Calculated results with some random noise added

Al2O3 (R-3c), interstitially diffusing F in the -1 charge state, corundum
functional: approximate r2SCAN
activation energy for migration (in all three dimensions): 2.08 eV